Estimates, from a fitted model

Columns: ML-estimated highest optical phonon frequency [cm-1]; ML-estimated incompressibility [GPa]; ML-estimated melting point [K]
K₃CoNCl₄O₃ 1100 18.6 640
CsDyC₂ 1300 34.9 1500
SrReBr9 290 11.4 490
CsAlSi3O8 1200 60 1600
Re₁.₇Ta₀.₃O₇ 1100 24.8 770
SrPt(GeO₃)₃ 860 90 1500
KBr0.1Cl0.9F4 650 15.0 390
ScCu₂SbO₆ (#146) 750 144 1800
CaCd₃Ti₄Se₁₂ (#204) 290 64 1200
CeAl12Ru4 430 130 1700
TlLuSb₂ 150 55 1100
RbSeZrN 610 66 1500
KNbOF₄ 940 27.2 780
Cr₃GaAs₈ (#12) 310 103 1200
Tl₈C₁₆I₂N₂O₂ 2200 27.6 940
Rb₅Cd₂Cl₉ 240 16.8 830
P₃Br₆NF₁₄ 1400 9.2 280
NiCo₇Br₁₂ 290 19.4 780
TlSe₂ 240 24.6 680
YTm₃(FeO₃)₄ 680 184 1900
Sr3Ge2Te6 230 29.8 1200
Fe₂PHO₅ 2400 85 1200
CuI2 180 17.6 650
Li₂ZnCr₂O₈ 940 54 980
Cd₂V₂Se₇ 320 38.8 1000
YAl3ZnB4S13 860 60 1200
CeZn₂Ga₂ (#139) 230 75 1300
Be₂NBr (#33) 950 78 1600